Rough figures, taken from calculations and perturbed at random.

The predicted segregation energy normalized by the number of defects for a (10-14) grain boundary in Ru with O in hole 2 and O for its roomy atom, using approximate r2SCAN meta-GGA, is -1.75 eV.
Density functional theory with approximate r2SCAN meta-GGA puts the segregation energy normalized by the number of defects for the B-doped Rh Σ13(510) GB (B_i at site 3 + B_Rh at the tight site) at -0.94 eV.
The table lists the approximate LDA (VASP, on a learned potential's structure) segregation energy normalized by the number of defects for Rh Σ5(210) GB + P_i (site 1, ×2 cell) as about -2.4 eV.
Approximate r2SCAN meta-GGA predicts the segregation energy normalized by the number of defects for a (101̄1) grain boundary in Ru with C at interstitial site 1, in a 2-fold supercell to be about -1.12 eV.
Approximate r2SCAN (VASP, on a learned potential's structure, cutoff ev: 450, mesh ang: 32, semicore: True) predicts the segregation energy normalized by the number of defects for a Σ9(221) grain boundary in Rh with H in hole 1 and S in hole 3 and H for its roomy atom and P for its tight atom to be about -1.1 eV.
For the segregation energy normalized by the number of defects of the Ru grain boundary on (101̄1) with interstitial hole 1 occupied by C, approximate r2SCAN (Ansatz, on a learned potential's structure, coarse mesh) yields about -0.50 eV.
We report the approximate r2SCAN meta-GGA segregation energy normalized by the number of defects for a Σ13(320) grain boundary in Cu with S in hole 1 and O for its roomy atom, in a 2-fold cell as -0.5 eV.
Q: What is the approximate r2SCAN (Ansatz, relaxing) segregation energy normalized by the number of defects for a Σ3(111) CSL boundary in Ir hosting carbon in interstitial void no. 1? A: 0.0 eV.
Property: segregation energy normalized by the number of defects; system: a (11-21) grain boundary in Ru with O in hole 2; approximate r2SCAN meta-GGA value: -0.7 eV.
What does approximate r2SCAN meta-GGA give for the segregation energy normalized by the number of defects of a (10-14) grain boundary in Ru, second form, with O in hole 2 and C in hole 3 and C for its tight atom? about -1.47 eV.
The short answer is that the approximate r2SCAN (Ansatz, on a learned potential's structure, grain ang: 16, mesh ang: 32) segregation energy normalized by the number of defects for the Ru grain boundary on (202̄3) with interstitial hole 3 occupied by O is about -0.7 eV.
The approximate r2SCAN (VASP, on a learned potential's structure, cutoff ev: 450, mesh ang: 32) data give the segregation energy normalized by the number of defects for the O-segregated Σ3(112) Cu GB (2-fold cell, interstitial site 3) as about -0.45 eV.
Checked the approximate LDA (VASP, on a learned potential's structure, mesh ang: 32) segregation energy normalized by the number of defects for a Σ13(510) boundary in molybdenum decorated with carbon at interstitial void 1 and got about -2.5 eV.
Question: For the Cu Σ11(113) boundary containing one tight-site vacancy per 2-fold cell, what is the segregation energy normalized by the number of defects in approximate r2SCAN (VASP, on a learned potential's structure, mesh ang: 40)? Answer: -0.13 eV.
The approximate r2SCAN (VASP, on a learned potential's structure, coarse mesh) functional places the segregation energy normalized by the number of defects for the Ru (101̄3) GB containing a vacancy at its loose site at about 0.06 eV.
Approximate LDA (VASP, on a learned potential's structure, relaxed ang: 5) | a Σ5(210) grain boundary in Mo with vacancies at both the loose and tight sites | segregation energy normalized by the number of defects | -2.84 eV
For a (10-11) grain boundary in Ru with C in hole 2 and C for its roomy atom, in a 3-fold cell, we find the approximate r2SCAN (VASP, on a learned potential's structure, coarse mesh) segregation energy normalized by the number of defects to be about 0.03 eV.
